Surrogate-model predictions

crystal	symmetry	case	functional	result
rutile SnO2	P42/mnm	Ca on Sn's site next to P on O's site	ML-estimated HSE	complex binding energy (Ca_Sn⁻² + P_O⁺³ → (Ca_Sn-P_O)⁺¹, > 0 is attractive) 3.58 eV
α-aluminum oxide	R3̄c, #167	defect pair of a substitutional As impurity at the O site and C at an interstitial site	estimated HSE	complex binding energy (Fermi energy at the valence band edge, > 0 is attractive) -3.33 eV